Learned estimates of DFT results for real and hypothetical materials (not calculations)

Calculations on Cu(IO<sub>3</sub>)<sub>2</sub> (P2<sub>1</sub>/m) with ML-optB86b-vdW yield a predicted energy band gap of 0.78 eV.

With ML-r2SCAN, quasi-harmonic to first order, we obtain for Cs3Na2H5 (I213) a r²SCAN orientation-averaged coefficient of linear thermal expansion at 300 K of 33.1 ×10⁻⁶ K⁻¹.

Calculations on the Ra<sub>4</sub>MnTaO<sub>8</sub> (010) surface (Cmmm) (from the bulk band edges) with ML-r2SCAN+U yield an ionization potential of 2.33 eV.

Calculations on amorphous Si<sub>22.9</sub>Ta<sub>6.4</sub>Sc<sub>5.4</sub>Al<sub>1.1</sub>O<sub>49.4</sub>N<sub>14.8</sub> with ML-r²SCAN (remark: a learned potential made the glass) yield a formation energy per atom (ΔE<sub>f</sub>) of -2.53 eV per atom.

Calculations on the (120) surface of NiPt2Ge3 (C2/m) with ML-r²SCAN yield a work function Φ of 4.79 eV.

With ML-r²SCAN, we obtain for Ba<sub>3</sub>Sr<sub>3</sub>Hg<sub>2</sub>S<sub>8</sub> (P-43m) a total (electronic + ionic) dielectric constant of 13.8.

Calculations on CaV12InNiPt2 (R-3m) with ML-r²SCAN yield a bulk elastic modulus of 154 GPa.

With ML-r²SCAN, we obtain for a neutral Rh vacancy in Mg3V4Si2Rh15 (P-3m1) (Rh-rich) a formation enthalpy of 1.35 eV.